Compound	Symmetry	Functional	ε<sub>∞</sub>
TcSiO<sub>4</sub>	Cmmm	ML-r²SCAN	5.9
Cs<sub>2</sub>AsO<sub>3</sub>F	Pnma	ML-r²SCAN	2.5
Bi<sub>3</sub>InN<sub>4</sub>O<sub>12</sub>	R3c	ML-r²SCAN	4.2
NiCu<sub>2</sub>O<sub>3</sub>	I4/mmm	ML-HSE06	5.8